Machine-learning estimates, not calculations

ML-HSE06 run on wurtzite AlN, complex of substitutional arsenic on the nitrogen sublattice and a rhenium atom occupying an aluminum site finished: binding energy in the neutral charge state = 0.84 eV
ML-HSE06 run on rhombohedral LaAlO3 (space group R-3c), nearest-neighbour configuration of Nb occupying one Al site and Ge occupying one La site finished: charge-neutral pair binding energy = 1.95 eV